# Estimates from a network trained on simulations for materials that may not exist

[ML-r²SCAN+rVV10 with HSE06 band edges] cubic zinc sulfide (110) covered by barium zincate (10-10): VBM of the film relative to the substrate = -0.51 eV
[ML-r²SCAN+rVV10 with HSE06 band edges] titanium dioxide (101) [I4_1/amd] covered by strontium indate (100): VBM of the film relative to the substrate = 0.26 eV